Machine-learning estimates, not calculations

alpha-GaN, defect pair of oxygen replacing nitrogen and an iron interstitial by ML-predicted DFT-HSE06 -> binding energy (O_N^+ + Fe_i^2+ → (O_N–Fe_i)^3+, energy cost of separating the pair) -1.31 eV
zinc-blende InP, defect pair of carbon replacing indium and rhenium replacing indium by estimated DFT-HSE06 (remark: shallow levels aren't counted) -> (+/-) charge transition level above the VBM 1.25 eV
hexagonal La2O3, defect pair of strontium replacing lanthanum and a chromium interstitial by ML-estimated DFT-HSE06 (remark: shallow levels aren't counted) -> (2+/+) charge transition level above the VBM 2.09 eV
bixbyite In2O3, defect pair of silicon replacing indium and a hydrogen interstitial by ML-predicted DFT-HSE06 -> binding energy (Fermi energy at mid-gap, energy cost of separating the pair) 0.3 eV
c-Si, defect pair of a copper interstitial and a copper interstitial by estimated DFT-HSE06 -> binding energy (Fermi energy at the conduction band edge, energy cost of separating the pair) 0.63 eV
monoclinic HfO2 (P21/c, no. 14), defect pair of molybdenum replacing hafnium and a carbon interstitial by estimated DFT-HSE06 -> binding energy (Fermi energy at mid-gap, energy cost of separating the pair) 0.68 eV
2H-AlN, defect pair of an aluminum-on-nitrogen antisite and zirconium replacing aluminum by surrogate DFT-HSE06 -> binding energy (Al_N^- + Zr_Al^+ → (Al_N–Zr_Al)^0, energy cost of separating the pair) 1.6 eV
monoclinic Ga2O3, defect pair of sulfur replacing oxygen and an iron interstitial by ML-predicted DFT-HSE06 (remark: shallow levels aren't counted) -> (4+/2+) charge transition level below the CBM 3.06 eV
α-quartz SiO2 (P3221, no. 154), defect pair of nitrogen replacing oxygen and rhenium replacing silicon by ML-estimated DFT-HSE06 -> binding energy (neutral defects, energy cost of separating the pair) 3.04 eV
argutite (GeO2), defect pair of lithium replacing germanium and scandium replacing germanium by ML-predicted DFT-HSE06 (remark: shallow levels aren't counted) -> (2-/3-) charge transition level above the VBM 1.98 eV
β-Si3N4 (P63/m), Mg on Si's site next to S on N's site by estimated DFT-HSE06 -> binding energy (Mg_Si^- + S_N^+ → (Mg_Si–S_N)^0, energy cost of separating the pair) 1.42 eV
h-BN (P63/mmc, no. 194), defect pair of chlorine replacing nitrogen and scandium replacing boron by estimated DFT-HSE06 (remark: shallow levels aren't counted) -> (+/0) charge transition level above the VBM 4.39 eV
rutile SnO2 (P42/mnm, no. 136), defect pair of manganese replacing tin and a copper interstitial by ML-estimated DFT-HSE06 -> binding energy (Fermi energy at the conduction band edge, energy cost of separating the pair) 1.14 eV
diamond-cubic Ge (Fd-3m, no. 227), defect pair of sulfur on a lattice site and tellurium on a lattice site by ML-DFT-HSE06 -> binding energy (S_Ge^0 + Te_Ge^2+ + 2 e⁻ → (S_Ge–Te_Ge)^0, energy cost of separating the pair) 1.67 eV
monoclinic ZrO2, defect pair of magnesium replacing zirconium and tungsten replacing zirconium by estimated DFT-HSE06 -> binding energy (neutral defects, energy cost of separating the pair) 4.79 eV
rutile TiO2, defect pair of gallium replacing titanium and nitrogen replacing oxygen by ML-predicted DFT-HSE06 (remark: shallow levels aren't counted) -> (3+/2-) charge transition level above the VBM 1.7 eV
SiC (F-43m, no. 216), vacancy-mediated fluorine diffusion on the carbon sublattice, 3C, q = +1 by estimated DFT-r2SCAN -> migration barrier 4.43 eV
C (Fd-3m), N on C's site next to interstitial Be by ML-DFT-HSE06 (remark: shallow levels aren't counted) -> (0/-) charge transition level above the VBM 4.73 eV
zinc-blende SiGe (F-43m, no. 216), defect pair of gallium replacing germanium and potassium replacing germanium, compositionally ordered alloy by ML-estimated DFT-HSE06 -> binding energy (Ga_Ge^- + K_Ge^+ → (Ga_Ge–K_Ge)^0, energy cost of separating the pair) 0.61 eV
Si2N2O (Cmc21), Nb on Si's site next to interstitial C by estimated DFT-HSE06 -> binding energy (neutral defects, energy cost of separating the pair) 1.27 eV
2H-MoS2 (P63/mmc, no. 194), defect pair of barium replacing molybdenum and a molybdenum monovacancy by surrogate DFT-HSE06 -> binding energy (Ba_Mo^- + V_Mo^- → (Ba_Mo–V_Mo)^2-, energy cost of separating the pair) 2.26 eV
TaN (P-6m2, no. 187), vacancy-mediated rhenium diffusion on the nitrogen sublattice, WC-type by ML-DFT-r2SCAN -> migration barrier 4.9 eV
B4 ZnO, defect pair of gallium replacing zinc and germanium replacing zinc by ML-estimated DFT-HSE06 -> binding energy (Ga_Zn^+ + Ge_Zn^0 → (Ga_Zn–Ge_Zn)^+, energy cost of separating the pair) -0.02 eV
InGaZnO4 (P2/m, no. 10), defect pair of aluminum replacing indium and calcium replacing gallium, compositionally ordered alloy by ML-DFT-HSE06 -> binding energy (Al_In^0 + Ca_Ga^0 → (Al_In–Ca_Ga)^0, energy cost of separating the pair) 0.37 eV
HfZrO4 (Pc, no. 7), defect pair of aluminum replacing zirconium and tungsten replacing zirconium, compositionally ordered alloy by estimated DFT-HSE06 -> binding energy (Al_Zr^- + W_Zr^+ → (Al_Zr–W_Zr)^0, energy cost of separating the pair) 0.35 eV
fluorite CaF2, defect pair of cadmium replacing calcium and lithium replacing calcium by ML-estimated DFT-HSE06 -> binding energy (Cd_Ca^0 + Li_Ca^- → (Cd_Ca–Li_Ca)^-, energy cost of separating the pair) 0.23 eV
rhombohedral LaAlO3, defect pair of silicon replacing lanthanum and strontium replacing aluminum by ML-DFT-HSE06 -> binding energy (Si_La^- + Sr_Al^- → (Si_La–Sr_Al)^2-, energy cost of separating the pair) 0.54 eV
corundum (Al2O3), defect pair of a hydrogen interstitial and a vanadium interstitial by surrogate DFT-HSE06 -> binding energy (H_i^0 + vanadium_i^+ → (H_i–vanadium_i)^+, energy cost of separating the pair) 1.89 eV
cubic Y2O3 (Ia-3), Cl on O's site next to N on O's site by ML-estimated DFT-HSE06 (remark: shallow levels aren't counted) -> (-/2-) charge transition level above the VBM 5.55 eV
ZnSe (F-43m, no. 216), migration of the phosphorus interstitial, zinc-blende, q = +1 by estimated DFT-HSE06 -> migration barrier 0.74 eV
tetragonal SrTiO3, defect pair of iron replacing titanium and a hydrogen interstitial by ML-estimated DFT-HSE06 -> binding energy (Fe_Ti^0 + H_i^+ → (Fe_Ti–H_i)^+, energy cost of separating the pair) 0.14 eV
2H-WS2, defect pair of bromine replacing sulfur and rhenium replacing tungsten by surrogate DFT-HSE06 -> binding energy (Fermi energy at the valence band edge, energy cost of separating the pair) -0.69 eV